orthorhombic RhGaSi (Pnma) / ML-DFT (r2SCAN) / hyperbolic bandwidth 0.000 eV
trigonal RuNi6CuTaTh3 (P3m1) / ML-DFT (r2SCAN) / hyperbolic bandwidth 0.000 eV
MnV2Co12Ir (Pnma) / ML-DFT (r2SCAN) / hyperbolic bandwidth 0.000 eV
orthorhombic AuPd5Hf6 (Cmmm) / ML-DFT (r2SCAN) / hyperbolic bandwidth 0.000 eV
AmHf9Nb21 (Immm) / ML-DFT (r2SCAN) / hyperbolic bandwidth 0.000 eV
trigonal Ni2Pt2MgY (P-3m1) / ML-DFT (r2SCAN) / hyperbolic bandwidth 0.000 eV
monoclinic Co6Ga3In16Hf12Sr (P2/m) / ML-DFT (r2SCAN) / hyperbolic bandwidth 0.000 eV
YTe4Au (P-62m) / ML-DFT (r2SCAN) / hyperbolic bandwidth 0.165 eV
tetragonal OsW5Si2 (P4mm) / ML-DFT (r2SCAN) / hyperbolic bandwidth 0.000 eV
tetragonal In2ScLa3 (P4/mmm) / ML-DFT (r2SCAN) / hyperbolic bandwidth 0.000 eV
monoclinic Ge5Ag (C2/m) / ML-DFT (r2SCAN) / hyperbolic bandwidth 0.043 eV
hexagonal Mo3Sn12Ag6CaAs5 (P63/mmc) / ML-DFT (r2SCAN) / hyperbolic bandwidth 0.000 eV
triclinic Sc24As9WC2O9 (P1) / ML-DFT (r2SCAN) / hyperbolic bandwidth 0.000 eV
tetragonal BiMo2Sc2 (P4/mbm) / ML-DFT (r2SCAN) / hyperbolic bandwidth 0.000 eV
FeCo3Pt2 (P2/c) / ML-DFT (r2SCAN) / hyperbolic bandwidth 0.000 eV
ScFe2Sb3 (R3m) / ML-DFT (r2SCAN) / hyperbolic bandwidth 0.000 eV
hexagonal Pd18Fe7Ga3Ti5 (P63/mmc) / ML-DFT (r2SCAN) / hyperbolic bandwidth 0.000 eV
triclinic Mn8MoZr3 (P1) / ML-DFT (r2SCAN) / hyperbolic bandwidth 0.000 eV
ScNiIn2 (Cmcm) / ML-DFT (r2SCAN) / hyperbolic bandwidth 0.000 eV
tetragonal In2Ir9Cr (P4/mmm) / ML-DFT (r2SCAN) / hyperbolic bandwidth 0.000 eV
La2TaIr3In4 (P-4m2) / ML-DFT (r2SCAN) / hyperbolic bandwidth 0.000 eV
hexagonal MoV2B6 (P6/mmm) / ML-DFT (r2SCAN) / hyperbolic bandwidth 0.000 eV
tetragonal AuPd4Ca2As3 (P-4m2) / ML-DFT (r2SCAN) / hyperbolic bandwidth 0.000 eV
SrCaMg2 (P4/mmm) / ML-DFT (r2SCAN) / hyperbolic bandwidth 0.000 eV
monoclinic SnCuSc3Mg17 (P21/c) / ML-DFT (r2SCAN) / hyperbolic bandwidth 0.000 eV
orthorhombic Zn4RhBa (Pmma) / ML-DFT (r2SCAN) / hyperbolic bandwidth 0.000 eV
tetragonal Ir2Cu5Zr3Hf3 (P4/mbm) / ML-DFT (r2SCAN) / hyperbolic bandwidth 0.000 eV
CaMgPt2Ga2 (P-3m1) / ML-DFT (r2SCAN) / hyperbolic bandwidth 0.119 eV
tetragonal Zn2Mg9Y (I41/amd) / ML-DFT (r2SCAN) / hyperbolic bandwidth 0.000 eV
rhombohedral BiAu4Sc2Ir (R-3m) / ML-DFT (r2SCAN) / hyperbolic bandwidth 0.000 eV
orthorhombic Au3Ni8Al20La9 (Cmcm) / ML-DFT (r2SCAN) / hyperbolic bandwidth 0.000 eV
Y2Pt3ZnSi4 (P-4m2) / ML-DFT (r2SCAN) / hyperbolic bandwidth 0.000 eV